Estimates, from a fitted model

At room temperature the ML-estimated band gap of Pt0.92Sn0.08S2O8 is approximately 2.2 electron-volts.
At room temperature the ML-estimated band gap of Os3TiO8 is approximately 0.48 electron-volts.
At room temperature the ML-estimated band gap of DyTl9O6 is approximately 1.6 electron-volts.
At room temperature the ML-estimated band gap of Bi0.47As1.53O3 is approximately 3.7 electron-volts.
At room temperature the ML-estimated band gap of CdMgS2 is approximately 3.5 electron-volts.
At room temperature the ML-estimated band gap of CaLaInWO7 is approximately 3.4 electron-volts.
At room temperature the ML-estimated band gap of In2Se2.8S0.2 is approximately 2.0 electron-volts.
At room temperature the ML-estimated band gap of SnO0.1S1.9 is approximately 2.1 electron-volts.
At room temperature the ML-estimated band gap of RbSm9Ga2As2S20 is approximately 2.4 electron-volts.
At room temperature the ML-estimated band gap of Hg2InSbS5 is approximately 2.2 electron-volts.
At room temperature the ML-estimated band gap of rhombohedral Cs2LiEuI6 [R-3m, No. 166] is approximately 2.0 electron-volts.
At room temperature the ML-estimated band gap of YSb2ClO3.95Se0.05 is approximately 2.9 electron-volts.
At room temperature the ML-estimated band gap of Zn0.06Cd0.94Cl2 is approximately 4.6 electron-volts.
At room temperature the ML-estimated band gap of Bi0.4As1.6S3 is approximately 2.2 electron-volts.
At room temperature the ML-estimated band gap of Na0.15Li2.85AsO4 is approximately 5.7 electron-volts.
At room temperature the ML-estimated band gap of MgBiBrO2 is approximately 3.7 electron-volts.